Values estimated by a neural network (not simulated directly):

Compound	Space group	Case	Method	Lattice thermal conductivity at a crystallite size of 100 nm [W/m·K]
La2InGaSe6	P21/c	at 300 K	ML-r²SCAN	0.85
murdochite-type MnMg6O8	-	at 300 K	ML-r²SCAN+U	10.8